CdGeP2 in I-42d, (110) surface, from the bulk band edges | ML-r2SCAN+rVV10 | ionization potential (IP): 5.37 eV
monoclinic Ca2N6OSi4 in P21 | ML-HSE06 | ε_∞: 3.78
P4mm BaTiO3(110)/P4mm BaTiO3(110) heterostructure, lattice match 2 | ML-r2SCAN+rVV10 with HSE06 band edges | valence band offset E_v(film) − E_v(substrate): -0.01 eV
Pt(001) on an YOF(0001) substrate | ML-r2SCAN+rVV10 with HSE06 band edges | electron Schottky barrier: 4.26 eV
Cd5Ga2TeAs2Se4 in R3m | ML-r2SCAN | mean κ_lat at 300 K with no phonon–isotope scattering (r2SCAN phonon BTE): 4.5 W m-1 K-1
tetragonal Al2C6FeLi3N12 in P42/nnm | ML-r2SCANh (remark: without LO-TO splitting) | highest optical phonon frequency at Γ: 2326 1/cm
tetragonal BPS4 in I-4, interstitial S | ML-HSE06 (remark: further charges may be stable) | (+1/0) CTL above the VBM: 0.62 eV
R-3m KPrS2(10-14)/Pm-3m RbCaF3(100) heterostructure | ML-r2SCAN+rVV10 with HSE06 band edges (remark: 4f levels left out) | valence band offset E_v(KPrS2) − E_v(RbCaF3): 4.35 eV
monoclinic O8P2SbSn in P21/m | ML-HSE06 | predicted band-gap energy: 0.99 eV
trigonal Ba2BrH2IO2 in P3m1 | ML-r2SCAN | E_form: -2.13 eV/atom
R32 Ni3Se2(11-20) on P-4m2 CdZnTe2(100) [zincblende (110)] | ML-r2SCAN+rVV10 with HSE06 band edges (remark: this method failed a lab check) | electron Schottky barrier: 0.84 eV
Sr3CaSb2O9 in P21/c | ML-r2SCAN | predicted band-gap energy: 3.77 eV